Task: estimate the ML-r²SCAN result for MgZn13Te14 (P3) (temperature: 300).
Answer: mean lattice thermal conductivity with one isotope of each element at 300 K by the Boltzmann equation in r2SCAN 10.9 W/(m K)

Q: What does ML-r²SCAN+rVV10 give for Mg2Al4Cd3In6Te14O6 (R-3c) (at T = 300 K)?
A: The isotopically pure lattice thermal conductivity is 1.73 W/(m K).

Task: estimate the ML-r²SCAN+U result for GdZr6MoO16 (I422) (at T = 300 K).
Answer: isotopically pure lattice thermal conductivity 2.50 W/(m K)

Task: estimate the ML-r²SCAN result for Rb2Cd2Te2S (C2/m) (temperature: 300).
Answer: mean lattice thermal conductivity with one isotope of each element at 300 K by the Boltzmann equation in r2SCAN 0.66 W/(m K)

Task: estimate the ML-r²SCAN result for TaSbO5 (Cc) (at T = 300 K).
Answer: isotopically pure lattice thermal conductivity 11.6 W/(m K)

Q: What does ML-r²SCAN give for K3Sb (Fm-3m) (at 300 K)?
A: The isotopically pure lattice thermal conductivity is 0.70 W/(m K).

Q: What does ML-r²SCAN give for YGePO6 (P-31c)?
A: The mean lattice thermal conductivity with one isotope of each element at 300 K by the Boltzmann equation in r2SCAN is 13.9 W/(m K).

Q: What does ML-r²SCAN give for Hg2BaSe3 (Cmc21)?
A: The mean lattice thermal conductivity with one isotope of each element at 300 K by the Boltzmann equation in r2SCAN is 0.33 W/(m K).

Q: What does ML-r²SCAN+rVV10 give for CsGdHgTe3 (Cmcm) (at 300 K)?
A: The isotopically pure lattice thermal conductivity is 0.74 W/(m K).

Q: What does ML-r²SCAN give for Ga7CrN8 (Cm) (at 300 K)?
A: The isotopically pure lattice thermal conductivity is 93 W/(m K).

Task: estimate the ML-r²SCAN+rVV10 result for GeS (Pnma) (at T = 300 K).
Answer: isotopically pure lattice thermal conductivity 6.2 W/(m K)

Task: estimate the ML-r²SCAN+U+rVV10 result for K2NaVBr6 (Pbam) (at T = 300 K).
Answer: isotopically pure lattice thermal conductivity 0.49 W/(m K)

Task: estimate the ML-r²SCAN+rVV10 result for La2Y4Se6S3 (P-1) (at T = 300 K).
Answer: isotopically pure lattice thermal conductivity 2.27 W/(m K)

Task: estimate the ML-r²SCAN+rVV10 result for ScInTe3 (Cmc21).
Answer: mean lattice thermal conductivity with one isotope of each element at 300 K by the Boltzmann equation in r2SCAN 2.68 W/(m K)

Q: What does ML-r²SCAN+rVV10 give for RbNbS3 (Cmc21) (at 300 K)?
A: The isotopically pure lattice thermal conductivity is 1.21 W/(m K).

Q: What does ML-r²SCAN give for NaSb2H7C9O10 (P-1) (at T = 300 K)?
A: The isotopically pure lattice thermal conductivity is 0.99 W/(m K).

Task: estimate the ML-r²SCAN result for ZrTe4As6O19 (P21/c) (at T = 300 K).
Answer: isotopically pure lattice thermal conductivity 1.35 W/(m K)

Q: What does ML-r²SCAN+rVV10 give for Sr5N4 (Cmce) (at 300 K)?
A: The isotopically pure lattice thermal conductivity is 2.16 W/(m K).

Task: estimate the ML-r²SCAN+rVV10 result for ZrOTe (P213).
Answer: mean lattice thermal conductivity with one isotope of each element at 300 K by the Boltzmann equation in r2SCAN 7.8 W/(m K)

Q: What does ML-r²SCAN give for Gd3Bi6BrCl2O12 (P-1) (at T = 300 K)?
A: The isotopically pure lattice thermal conductivity is 2.00 W/(m K).

Task: estimate the ML-r²SCAN+rVV10 result for BaSn2As2 (P42mc) (at T = 300 K).
Answer: isotopically pure lattice thermal conductivity 1.16 W/(m K)

Task: estimate the ML-r²SCAN result for Rb2WC2O7 (P-3).
Answer: mean lattice thermal conductivity with one isotope of each element at 300 K by the Boltzmann equation in r2SCAN 1.08 W/(m K)

Q: What does ML-r²SCAN give for AuIn3P2S2 (Fmm2) (temperature: 300)?
A: The mean lattice thermal conductivity with one isotope of each element at 300 K by the Boltzmann equation in r2SCAN is 1.49 W/(m K).

Task: estimate the ML-r²SCAN+rVV10 result for KCaBO3 (P213) (temperature: 300).
Answer: mean lattice thermal conductivity with one isotope of each element at 300 K by the Boltzmann equation in r2SCAN 1.51 W/(m K)